a-Se30Ge22Te22Sb18As8 by ML-r2SCAN+D3 (remark: a learned potential made the glass) → formation energy per atom -0.05 eV/atom
amorphous As24Te67S9 by ML-r2SCAN+D3 (remark: a learned potential made the glass) → formation energy per atom 0.10 eV/atom
a-Si0.59La0.41O1.13N0.44 by ML-DFT (r2SCAN) (remark: a learned potential made the glass) → formation energy per atom -2.73 eV/atom
amorphous La65Al23Si12 oxide by ML-DFT (r2SCAN) (remark: a learned potential made the glass) → formation energy per atom -3.46 eV/atom
a-Se39S29Sb21Si11 by ML-r2SCAN+D3 (remark: a learned potential made the glass) → formation energy per atom -0.28 eV/atom
a-As57Si30S13 by ML-r2SCAN+D3 (remark: a learned potential made the glass) → formation energy per atom -0.14 eV/atom
a-SiO2-La2O3-Al2O3 (molar ratio 67.5:23.2:9.3) by ML-DFT (r2SCAN) (remark: a learned potential made the glass) → formation energy per atom -3.26 eV/atom
a-Se65Ge24As11 by ML-r2SCAN+D3 (remark: a learned potential made the glass) → formation energy per atom -0.14 eV/atom
a-SiO2-Y2O3-MgO-Al2O3 (molar ratio 76.7:6.7:12.2:4.4) by ML-DFT (r2SCAN) (remark: a learned potential made the glass) → formation energy per atom -3.03 eV/atom
a-Te42Sb32Ge26 by ML-r2SCAN+D3 (remark: a learned potential made the glass) → formation energy per atom 0.05 eV/atom
a-S48Ge37Se15 by ML-r2SCAN+D3 (remark: a learned potential made the glass) → formation energy per atom -0.24 eV/atom
a-TiO2-SiO2 (46 mol% SiO2, balance TiO2) by ML-DFT (r2SCAN) (remark: a learned potential made the glass) → formation energy per atom -2.94 eV/atom
a-As27Ge24Te23Si17Se9 by ML-r2SCAN+D3 (remark: a learned potential made the glass) → formation energy per atom 0.04 eV/atom
a-Te71Si18As11 by ML-r2SCAN+D3 (remark: a learned potential made the glass) → formation energy per atom 0.06 eV/atom
a-Se86Si7Ga7 by ML-r2SCAN+D3 (remark: a learned potential made the glass) → formation energy per atom -0.12 eV/atom
amorphous TiO2-doped SiO2 (17 mol% TiO2) by ML-DFT (r2SCAN) (remark: a learned potential made the glass) → formation energy per atom -2.94 eV/atom
a-Se77Si16Te7 by ML-r2SCAN+D3 (remark: a learned potential made the glass) → formation energy per atom -0.15 eV/atom
amorphous Al58Si35Sr7 oxide by ML-DFT (r2SCAN) (remark: a learned potential made the glass) → formation energy per atom -3.07 eV/atom
a-Se48Ge28Te15Ga9 by ML-r2SCAN+D3 (remark: a learned potential made the glass) → formation energy per atom -0.21 eV/atom
a-SiO2-Ta2O5 (molar ratio 78:22) by ML-DFT (r2SCAN) (remark: a learned potential made the glass) → formation energy per atom -2.93 eV/atom
a-Ta2O5-Al2O3-SiO2 (molar ratio 42.7:39.1:18.2) by ML-DFT (r2SCAN) (remark: a learned potential made the glass) → formation energy per atom -3.00 eV/atom
amorphous Te24Se76 by ML-r2SCAN+D3 (remark: a learned potential made the glass) → formation energy per atom 0.08 eV/atom
a-Se46Te33Si18Ga3 by ML-r2SCAN+D3 (remark: a learned potential made the glass) → formation energy per atom -0.18 eV/atom
a-Te35Se23Si21Ge21 by ML-r2SCAN+D3 (remark: a learned potential made the glass) → formation energy per atom -0.07 eV/atom
a-Te39As34Si20Se7 by ML-r2SCAN+D3 (remark: a learned potential made the glass) → formation energy per atom 0.04 eV/atom
amorphous Ga9As12Sb10Se69 by ML-r2SCAN+D3 (remark: a learned potential made the glass) → formation energy per atom -0.15 eV/atom
a-SiO2-Ta2O5-Y2O3 (molar ratio 75.8:16.8:7.5) by ML-DFT (r2SCAN) (remark: a learned potential made the glass) → formation energy per atom -3.02 eV/atom
a-Si0.76Mg0.24O1.35N0.28 by ML-DFT (r2SCAN) (remark: a learned potential made the glass) → formation energy per atom -2.55 eV/atom
amorphous Si82Ti13Sc5 oxide by ML-DFT (r2SCAN) (remark: a learned potential made the glass) → formation energy per atom -2.98 eV/atom
a-Te43Ge32Sb25 by ML-r2SCAN+D3 (remark: a learned potential made the glass) → formation energy per atom 0.05 eV/atom
a-Si0.7Al0.25Sr0.05O0.99N0.56 by ML-DFT (r2SCAN) (remark: a learned potential made the glass) → formation energy per atom -2.23 eV/atom
a-Te75Se22As3 by ML-r2SCAN+D3 (remark: a learned potential made the glass) → formation energy per atom 0.10 eV/atom